Estimates, from a fitted model

Columns: ML-estimated bandgap [electronvolts]; ML-estimated formation enthalpy [eV atom⁻¹]
Ba1 S3 Sb1: 2.2, -1.20
InHg4As3.12Br2.88: 1.7, -0.37
Cu3NbS3.96Se0.04: 2.6, -0.71
SrNiAs2O7: 3.6, -1.90
Er4Ge3S12: 2.6, -1.45
Y2.3La0.7CuGeSe7 (No. 173): 1.8, -1.50
LaAs0.95P0.05O4: 5.7, -2.75
Cs3KTmBi3S8: 1.5, -1.13
Ca0.9Nd1.1CoO4 (No. 139): 1.9, -2.81
KBe2BO3Cl2: 8.0, -2.61
As4 Ga1 Hg1 Si2 (No. 82): 1.3, -0.18
BaCeCu0.98K0.02S3: 1.8, -1.97
Nd2 S5 Si1: 2.7, -1.85
Sb0.97Gd0.03OsSe: 0.67, -0.29
Sr6ZrZn6S12.88O1.12: 2.9, -1.77
Er1 O8 V2 Y1: 3.6, -3.18
SrLa2FeSe5: 0.73, -1.83
Nd0.02Sm0.98BSb2O8: 3.5, -2.37
Mn2 O6 Re1 Tm1: 0.70, -2.41
Ga2Cu0.2Ag0.8S3.5: 2.5, -0.76
Cd4SiTe6: 1.5, -0.41
I-42m AgMn0.4Cd1.6InS4: 2.1, -0.68
Sr3Bi0.99Se0.01N: 0.9, -1.03
MnS1.7Se0.3: 1.8, -0.71
CsYS2: 3.9, -2.17
Na2PdSe1.94Te0.06O8: 2.3, -1.18
Cs1 Er1 Ge1 S4: 3.2, -1.49
Co1 S3 Se1: 1.3, -0.33
Tl4PbSe2.7S0.3: 0.49, -0.38
LiCa0.9Sr0.1P: 2.2, -1.16
Rb0.85Cs0.15ScS2: 3.1, -2.00
Al1 B1 O8 Sb2: 4.0, -2.18